HfGa2O5 (P63/mmc), Lu dopant on a Ga site / an ML model of the study of a defect (r2SCAN, against HSE06's band edges, with one trapped carrier's self-interaction removed) (remark: further charges may be stable) / defect formation energy E_f (E_F at midgap, most favorable chemical potentials): 0.90 eV